## AlTaO4(001)/orthorhombic BaTiO3(100), coincidence cell 2
ML-r²SCAN+rVV10 with HSE06 band edges results
valence band lineup (AlTaO4 measured from BaTiO3): -0.62 eV

## I-42m Cu2CdGeTe4(110) on P-3m1 SnS2(0001)
ML-r²SCAN+rVV10 with HSE06 band edges results
valence band lineup (Cu2CdGeTe4 measured from SnS2): 1.85 eV

## SrO2(001)/Si(110)
ML-r²SCAN+rVV10 with HSE06 band edges results
valence band lineup (SrO2 measured from Si): -0.91 eV

## P-3m1 SnSe2(0001) on P3121 S(10-10)
ML-r²SCAN+rVV10 with HSE06 band edges results
valence band lineup (SnSe2 measured from S): -0.38 eV

## I-42m Zr3GeO8(001) on R3m Sb2TeSe2(0001)
ML-r²SCAN+rVV10 with HSE06 band edges results
valence band lineup (Zr3GeO8 measured from Sb2TeSe2): -3.54 eV

## LiCl(100)/Ca3WO6(10-1)
ML-r²SCAN+rVV10 with HSE06 band edges results
valence band lineup (LiCl measured from Ca3WO6): -0.62 eV

## MgSc2S4(100)/Ca2Nb2O7(110)
ML-r²SCAN+rVV10 with HSE06 band edges results
valence band lineup (MgSc2S4 measured from Ca2Nb2O7): 0.42 eV

## I4/m XeIF7(112) on Pnma SrV2O6(001)
ML-r²SCAN+rVV10 with HSE06 band edges results
valence band lineup (XeIF7 measured from SrV2O6): -1.22 eV

## orthorhombic BiVO4(010)/Tl2PtCl6(111)
ML-r²SCAN+rVV10 with HSE06 band edges results
valence band lineup (BiVO4 measured from Tl2PtCl6): -0.65 eV

## Ca4P2O(001)/ZnGa2O4(100)
ML-r²SCAN+rVV10 with HSE06 band edges results
valence band lineup (Ca4P2O measured from ZnGa2O4): 3.35 eV

## BaPdS2(010)/Zn2SnO4(100) [spinel (110)], coincidence cell 3
ML-r²SCAN+rVV10 with HSE06 band edges results
valence band lineup (BaPdS2 measured from Zn2SnO4): 1.59 eV

## TaRuSb(110)/PbTe(110)
ML-r²SCAN+rVV10 with HSE06 band edges results
valence band lineup (TaRuSb measured from PbTe): 0.32 eV

## Mg2Sn(110)/LiF(100)
ML-r²SCAN+rVV10 with HSE06 band edges results
valence band lineup (Mg2Sn measured from LiF): 6.85 eV

## AgAlTe2(110)/KCl(110)
ML-r²SCAN+rVV10 with HSE06 band edges results
valence band lineup (AgAlTe2 measured from KCl): 3.47 eV

## hexagonal BN(0001)/MgO2H2(0001)
ML-r²SCAN+rVV10 with HSE06 band edges results
valence band lineup (BN measured from MgO2H2): -0.87 eV

## BeTe(110)/Cs2TeCl6(110)
ML-r²SCAN+rVV10 with HSE06 band edges results
valence band lineup (BeTe measured from Cs2TeCl6): 2.41 eV